Estimated by a model fitted to DFT

Q: What does ML-r2SCAN give for the As_Se–V_Se complex [+1] in ZnSe (zinc-blende)?
A: The rate-limiting migration barrier is 1.67 eV.

Task: estimate the ML-estimated r2SCAN result for the interstitial S atom with charge -2 in InP (F-43m) (zinc-blende).
Answer: kinetic barrier to long-range diffusion 1.14 eV

Task: estimate the surrogate r2SCAN result for migration of interstitial W in In2O3 (Ia-3) (bixbyite, charge +2).
Answer: activation energy for migration 1.7 eV

Task: estimate the ML-predicted r2SCAN result for the +3 state of interstitial La atoms in WS2 (bulk 2H).
Answer: rate-limiting migration barrier 1.51 eV

Q: What does ML-predicted HSE06 give for C_i(+2) in AlAs (zinc-blende)?
A: The kinetic barrier to long-range diffusion is 1.01 eV.

Task: estimate the ML-r2SCAN result for Be migration by the vacancy mechanism in GeO2 (P42/mnm) (rutile, on Ge's site, paired with a vacancy of Ge, charge -6).
Answer: migration energy 2.2 eV

Task: estimate the ML-r2SCAN result for interstitial Cr diffusion in Ge (Fd-3m) (diamond-cubic, charge +2).
Answer: energy barrier for diffusion (excluding formation) 0.65 eV

Task: estimate the ML-r2SCAN result for substitutional Bi on the W sublattice diffusing with a W vacancy in W (Im-3m) (bcc).
Answer: migration enthalpy 2.27 eV

Task: estimate the surrogate r2SCAN result for Nb-site Re with an adjacent Nb vacancy in Nb (bcc).
Answer: kinetic barrier to long-range diffusion 1.73 eV

Task: estimate the surrogate r2SCAN result for the +2 state of mobile interstitial Ge in GaP (F-43m) (zinc-blende).
Answer: migration barrier 1.27 eV

Task: estimate the ML-predicted HSE06 result for the interstitial Pt atom in the +1 charge state in Si (diamond-cubic).
Answer: rate-limiting migration barrier 0.36 eV

Task: estimate the ML-estimated r2SCAN result for mobile interstitial Ge carrying total charge 0 in ZnO (P63mc) (wurtzite).
Answer: diffusion barrier 0.76 eV